Read every value below as a machine-learned estimate of what the stated method would give, not as a calculation or measurement. Some random noise has been added.

The ML-DFT (r2SCAN) value of the interfacial work of separation (both surfaces relaxed, impurity retained by the one that binds it more strongly) for Pd(111) on rock salt-type CaO(110) with an amount of sulfur equivalent to 0.80 ML where the two meet (remark: not checked against measurements) is 0.85 J/m^2.
The ML-r²SCAN+rVV10 functional places the interfacial work of separation (both surfaces relaxed, impurity retained by the one that binds it more strongly) for fluorite-type ThO$_2$(111) coated with Rh(111), with fluorine impurities at 5.5e14 cm⁻² at the boundary (remark: this method failed a lab check: a work of adhesion's change between two substrates) at about 1.7 J/m^2.
ML-DFT (r2SCAN) | δ-MoN-type MoN(10$\bar{1}$0) covered first with 7.8e14 atoms/cm² of carbon and then with Ta(110) (remark: not checked against measurements) | interfacial work of separation (both surfaces relaxed, impurity retained by the one that binds it more strongly) | 1.93 J/m^2
With the ML-DFT (r2SCAN) functional, the work of separation after relaxation for the Ta(110)/Ti-terminated Mn5Si3-type Ti$_5$Si$_3$(0001) interface after the addition of an amount of carbon equivalent to 0.89 ML (remark: not checked against measurements) works out to 3.78 J/m^2.
Turning to rock salt-type HfC(001) covered first with 11.2 atoms of oxygen per square nanometre and then with Ta(110) (remark: not checked against measurements), the ML-DFT (r2SCAN) relaxed separation work amounts to 1.0 J/m^2.
For the impurity-modified work of separation for Mo(110) deposited over carbon at a dose of 1.2e15 cm^-2 on rock salt-type TiN(110) (remark: this method has passed no lab check, and failed one on pairs that react), the ML-r²SCAN+rVV10 value is 3.2 J/m^2.
The predicted interfacial work of separation (both surfaces relaxed, impurity retained by the one that binds it more strongly) for Ag(111) on ZrO$_2$(111) (baddeleyite type) with 0.43 ML of sulfur where the two meet (remark: not checked against measurements), using ML-DFT (r2SCAN), is 0.0 J/m^2.
Note that the ML-r²SCAN+rVV10 impurity-modified work of separation for Co(0001) on ZrO$_2$($\bar{1}$11) (baddeleyite type) with 2/3 ML of chromium trapped beneath the film (remark: this method failed a lab check: a work of adhesion's change between two substrates) is 2.2 J/m^2.
